Machine-learning estimates, not calculations

Compound, System, Theory, Remark, +1/0 level below the conduction band minimum [eV]
monoclinic HfO2, single K interstitial in the first coordination shell of the Y_Hf substitutional defect, ML-estimated HSE06, shallow levels aren't counted, 5.39